Estimates for ideal, clean interfaces

{"compound": "cubic TbHg(100) on top of hexagonal MoN(101̄0)", "method": "estimated r2SCAN+rVV10", "work of separation (WoS) [J m-2]": 3.69}
{"compound": "cubic PtSn₂(110) on top of tetragonal WB(112)", "method": "estimated r2SCAN+rVV10", "work of separation (WoS) [J m-2]": 1.98}
{"compound": "cubic PrB₆(111) on top of trigonal Ti₂O(101̄0)", "method": "estimated r2SCAN+rVV10", "work of separation (WoS) [J m-2]": 4.2}
{"compound": "Pm-3n Nb3Ge(100) on Fm-3m CsH(100)", "method": "estimated r2SCAN+rVV10", "remark": "this method failed a lab check: work of separation", "work of separation (WoS) [J m-2]": 1.06}
{"compound": "B-ended TiB₂(0001)/Al₃Sc(111) interface", "method": "estimated r2SCAN+rVV10", "remark": "this method has passed no lab check, and failed one on pairs that react", "interfacial cleavage energy [J m-2]": 3.86}
{"compound": "tetragonal CuAl₂(101) on top of cubic LaN(100)", "method": "estimated r2SCAN+rVV10", "remark": "this method failed a lab check: work of separation", "work of separation (WoS) [J m-2]": 1.83}
{"compound": "tetragonal TaTe₄(100) on top of AlB2-type YSi₂(112̄0)", "method": "estimated r2SCAN+rVV10", "work of separation (WoS) [J m-2]": 0.65}
{"compound": "trigonal HfSe₂(0001) on top of orthorhombic Rb₂S₃(110)", "method": "estimated r2SCAN+rVV10", "work of separation (WoS) [J m-2]": 0.28}